Estimated by a model fitted to DFT

Crystal & Space group & Case & Method & Remark & Result \\
\hline
In$_{2}$O$_{3}$ & Ia$\bar{3}$ & $\mathrm{Sn_{i}}$ migration, bixbyite, q = +2 & ML-estimated hybrid DFT (HSE06) & - & migration barrier 1.33 eV \\
wurtzite ZnO & - & missing zinc atom next to a calcium dopant on a zinc site & ML-estimated hybrid DFT (HSE06) & - & E$_{bind}$ (energy released on pairing) for neutral defects 0.41 eV \\
β-Ga$_{2}$O$_{3}$ & - & tungsten dopant on a gallium site next to a silicon dopant on a gallium site & ML-predicted hybrid DFT (HSE06) & shallow levels aren't counted & trap level E$_{t}$ − E$_{v}$ (4+/3+) 1.56 eV \\
romarchite (SnO) & - & tantalum dopant on a tin site next to a nitrogen dopant on an oxygen site & ML-hybrid DFT (HSE06) & - & E$_{bind}$ (energy released on pairing) for neutral defects 1.04 eV \\
wurtzite GaN & P63mc & Li on Ga's site next to interstitial Ni & ML-predicted hybrid DFT (HSE06) & shallow levels aren't counted & trap level E$_{t}$ − E$_{v}$ (+/0) 0.48 eV \\
diamond cubic Si & - & substitutional barium impurity next to a substitutional silver impurity & ML-hybrid DFT (HSE06) & shallow levels aren't counted & trap level E$_{t}$ − E$_{v}$ (+/0) 0.41 eV \\
tetragonal SrTiO3 & I4/mcm & Lu on Sr's site next to Mo on Sr's site & ML-hybrid DFT (HSE06) & - & E$_{bind}$ (energy released on pairing) for neutral defects 0.07 eV \\
HfZrO$_{4}$ & Pc & silicon dopant on a hafnium site next to a rhenium dopant on a hafnium site, an ordered alloy & ML-hybrid DFT (HSE06) & - & E$_{bind}$ (energy released on pairing) for $\mathrm{Re_{Hf}}$[2−] + $\mathrm{Si_{Hf}}$[−] -> ($\mathrm{Re_{Hf}}$–$\mathrm{Si_{Hf}}$)[3−] 0.15 eV \\